amorphous Se<sub>60</sub>Sb<sub>26</sub>Si<sub>14</sub> | ML-HSE06 (remark: a learned potential made the glass) | predicted electronic band gap ignoring tail states 2.24 eV
amorphous Al<sub>2</sub>O<sub>3</sub>-SiO<sub>2</sub>-La<sub>2</sub>O<sub>3</sub> (molar ratio 44.7:37.4:17.9) | ML-HSE06 (remark: a learned potential made the glass) | predicted electronic band gap taking tail states into account 5.50 eV
amorphous Te<sub>41</sub>Se<sub>34</sub>Si<sub>25</sub> | ML-r²SCAN+D3 (remark: a learned potential made the glass) | predicted electronic band gap ignoring tail states 1.53 eV
amorphous SiO<sub>2</sub>-SrO (molar ratio 78:22) | ML-r²SCAN (remark: a learned potential made the glass) | predicted electronic band gap taking tail states into account 4.33 eV
amorphous As68Ta32 oxide | ML-r²SCAN (remark: a learned potential made the glass) | predicted electronic band gap taking tail states into account 3.44 eV
amorphous Al<sub>2</sub>O<sub>3</sub>-La<sub>2</sub>O<sub>3</sub>-SiO<sub>2</sub> (molar ratio 76.4:12.3:11.3) | ML-HSE06 (remark: a learned potential made the glass) | predicted electronic band gap taking tail states into account 5.35 eV
amorphous Se<sub>82</sub>Sb<sub>18</sub> | ML-r²SCAN+D3 (remark: a learned potential made the glass) | predicted electronic band gap ignoring tail states 1.12 eV
amorphous Mg70La20Ta10 oxide | ML-HSE06 (remark: a learned potential made the glass) | predicted electronic band gap taking tail states into account 4.80 eV
amorphous Si<sub>0.75</sub>Sc<sub>0.25</sub>O<sub>0.98</sub>N<sub>0.6</sub> | ML-HSE06 (remark: a learned potential made the glass) | predicted electronic band gap taking tail states into account 4.20 eV
amorphous SiO<sub>2</sub>-Sc<sub>2</sub>O<sub>3</sub>-TiO<sub>2</sub>-La<sub>2</sub>O<sub>3</sub> (molar ratio 57:17.6:21.8:3.6) | ML-HSE06 (remark: a learned potential made the glass) | predicted electronic band gap taking tail states into account 4.72 eV
amorphous Se<sub>65</sub>S<sub>16</sub>Si<sub>10</sub>Sb<sub>9</sub> | ML-r²SCAN+D3 (remark: a learned potential made the glass) | predicted electronic band gap ignoring tail states 1.60 eV
amorphous As<sub>46</sub>Si<sub>34</sub>Te<sub>20</sub> | ML-r²SCAN+D3 (remark: a learned potential made the glass) | predicted electronic band gap ignoring tail states 1.38 eV
amorphous Y37Si37Ta21Ti5 oxide | ML-r²SCAN (remark: a learned potential made the glass) | predicted electronic band gap taking tail states into account 3.74 eV
amorphous Ge oxynitride with 5% N | ML-r²SCAN (remark: a learned potential made the glass) | predicted electronic band gap taking tail states into account 3.29 eV
amorphous Te<sub>41</sub>Ge<sub>33</sub>Se<sub>15</sub>Ga<sub>6</sub>Si<sub>5</sub> | ML-r²SCAN+D3 (remark: a learned potential made the glass) | predicted electronic band gap ignoring tail states 1.14 eV
amorphous Ge<sub>31</sub>S<sub>30</sub>Se<sub>30</sub>Si<sub>9</sub> | ML-HSE06 (remark: a learned potential made the glass) | predicted electronic band gap ignoring tail states 2.47 eV
amorphous SiO<sub>2</sub>-La<sub>2</sub>O<sub>3</sub>-Sc<sub>2</sub>O<sub>3</sub> (molar ratio 66.7:23.3:10) | ML-HSE06 (remark: a learned potential made the glass) | predicted electronic band gap taking tail states into account 5.75 eV
amorphous Si<sub>0.94</sub>Al<sub>0.06</sub>O<sub>1.74</sub>N<sub>0.15</sub> | ML-HSE06 (remark: a learned potential made the glass) | predicted electronic band gap taking tail states into account 5.44 eV
amorphous Si<sub>0.68</sub>Y<sub>0.32</sub>O<sub>1.6</sub>N<sub>0.16</sub> | ML-HSE06 (remark: a learned potential made the glass) | predicted electronic band gap taking tail states into account 5.08 eV
amorphous SiO<sub>2</sub>-Al<sub>2</sub>O<sub>3</sub>-Ta<sub>2</sub>O<sub>5</sub> (molar ratio 66.7:26:7.3) | ML-r²SCAN (remark: a learned potential made the glass) | predicted electronic band gap taking tail states into account 4.01 eV
amorphous SiO<sub>2</sub>-Ta<sub>2</sub>O<sub>5</sub> (molar ratio 70.1:29.9) | ML-HSE06 (remark: a learned potential made the glass) | predicted electronic band gap taking tail states into account 5.12 eV
amorphous As<sub>39</sub>Te<sub>27</sub>Ga<sub>24</sub>Si<sub>10</sub> | ML-r²SCAN+D3 (remark: a learned potential made the glass) | predicted electronic band gap ignoring tail states 1.38 eV
amorphous SiO<sub>2</sub>-Al<sub>2</sub>O<sub>3</sub>-La<sub>2</sub>O<sub>3</sub> (molar ratio 77.3:19.6:3.1) | ML-HSE06 (remark: a learned potential made the glass) | predicted electronic band gap taking tail states into account 5.72 eV
amorphous La<sub>2</sub>O<sub>3</sub>-doped Al<sub>2</sub>O<sub>3</sub> (6 mol% La<sub>2</sub>O<sub>3</sub>) | ML-HSE06 (remark: a learned potential made the glass) | predicted electronic band gap taking tail states into account 5.27 eV
amorphous Si47Ta40Y13 oxide | ML-HSE06 (remark: a learned potential made the glass) | predicted electronic band gap taking tail states into account 5.06 eV
amorphous Sb92Mg8 oxide | ML-HSE06 (remark: a learned potential made the glass) | predicted electronic band gap taking tail states into account 3.43 eV
amorphous Si<sub>33</sub>Sb<sub>29</sub>Te<sub>13</sub>S<sub>13</sub>Ge<sub>12</sub> | ML-r²SCAN+D3 (remark: a learned potential made the glass) | predicted electronic band gap ignoring tail states 1.20 eV
amorphous Se<sub>85</sub>As<sub>15</sub> | ML-r²SCAN+D3 (remark: a learned potential made the glass) | predicted electronic band gap ignoring tail states 1.61 eV
amorphous Se<sub>49</sub>Te<sub>30</sub>Si<sub>14</sub>Ga<sub>7</sub> | ML-r²SCAN+D3 (remark: a learned potential made the glass) | predicted electronic band gap ignoring tail states 1.31 eV
amorphous Si15Ga8Se77 | ML-r²SCAN+D3 (remark: a learned potential made the glass) | predicted electronic band gap ignoring tail states 1.66 eV
amorphous Si60Al40 oxynitride with 29% N | ML-r²SCAN (remark: a learned potential made the glass) | predicted electronic band gap taking tail states into account 3.67 eV
amorphous SiO<sub>2</sub>-Al<sub>2</sub>O<sub>3</sub> (molar ratio 89.5:10.5) | ML-HSE06 (remark: a learned potential made the glass) | predicted electronic band gap taking tail states into account 6.12 eV